Properties predicted by machine learning for real and hypothetical materials (not simulated directly).

When La2Zr2Ti13GaIr4 [Cm] is calculated with ML-r2SCAN, the colour CIELAB (L*) is 79.

We ran ML-r2SCAN on Ca2Nb5Ga5Sb3Rh4 [P3m1] and found that its colour CIELAB (L*) is 77.

When HfAgZn2 [Cmcm] is calculated with ML-r2SCAN, the colour CIELAB (L*) is 78.

When K2V2Ir3 [R-3m] is calculated with ML-r2SCAN, the colour CIELAB (L*) is 73.

When Zn2Fe3Ag3W4 [P3m1] is calculated with ML-r2SCAN, the colour CIELAB (L*) is 81.

We ran ML-r2SCAN on Sc4SbAsLa2 [P2/m] and found that its colour CIELAB (L*) is 72.

When ScPdAuGa [F-43m] is calculated with ML-r2SCAN, the colour CIELAB (L*) is 77.

When Rb3Ag2PdCl9 [P-3m1] is calculated with ML-r²SCAN+rVV10, the colour CIELAB (L*) is 53.

When LaSr2Pd [P-42m] is calculated with ML-r2SCAN, the colour CIELAB (L*) is 80.

When GeMnRu2 [P4/mmm] is calculated with ML-r2SCAN, the colour CIELAB (L*) is 77.

We ran ML-r2SCAN on Y2FeSiC [P4/mmm] and found that its colour CIELAB (L*) is 74.

We ran ML-r2SCAN on Ta4Cu4IrRh [R-3m] and found that its colour CIELAB (L*) is 80.

When U2Fe3IrP4 [P-4m2] is calculated with ML-r2SCAN, the colour CIELAB (L*) is 76.

We ran ML-r2SCAN on MgSiP [P-3m1] and found that its colour CIELAB (L*) is 60.

We ran ML-r2SCAN on ZrZn3Cu10Pd3Rh [P4mm] and found that its colour CIELAB (L*) is 82.

We ran ML-r2SCAN on ScTiAu [I4mm] and found that its colour CIELAB (L*) is 80.

When Zr2Ti3Si4 [P21/c] is calculated with ML-r2SCAN, the colour CIELAB (L*) is 75.

When Sc4PdSe3 [I4/mmm] is calculated with ML-r2SCAN, the colour CIELAB (L*) is 62.

We ran ML-r2SCAN on Sr3Ca2Ta10 [P4/mmm] and found that its colour CIELAB (L*) is 76.

When La2AuBi [R3m] is calculated with ML-r²SCAN+rVV10, the colour CIELAB (L*) is 70.

We ran ML-r2SCAN on Zr5O4N [R-3m] and found that its colour CIELAB (L*) is 91.

When Mn5Zn2Cr3Ga10Ag8Pd12 [P-6m2] is calculated with ML-r2SCAN, the colour CIELAB (L*) is 80.

We ran ML-r2SCAN on Fe2Ni9Ge [P4/mmm] and found that its colour CIELAB (L*) is 86.

We ran ML-r2SCAN on Ag5Cu2Sb [I4/mmm] and found that its colour CIELAB (L*) is 86.

We ran ML-r²SCAN+rVV10 on HfScSb [I4/mmm] and found that its colour CIELAB (L*) is 71.

We ran ML-r2SCAN on GeIr2O6 [Cmmm] and found that its colour CIELAB (L*) is 46.

When ErLaIn2 [P4/mmm] is calculated with ML-r2SCAN, the colour CIELAB (L*) is 83.

When SnMo2O5 [Cc] is calculated with ML-r²SCAN+rVV10, the colour CIELAB (L*) is 51.

When Mg2AgGa [P4/mmm] is calculated with ML-r2SCAN, the colour CIELAB (L*) is 93.

We ran ML-r2SCAN on Sc3Ti9Ni3Ir [Cmmm] and found that its colour CIELAB (L*) is 78.

We ran ML-r2SCAN on BaGa2In2 [I4/mmm] and found that its colour CIELAB (L*) is 82.

When Ba6Sr4Ga4Pt5Au6 [Pm] is calculated with ML-r2SCAN, the colour CIELAB (L*) is 73.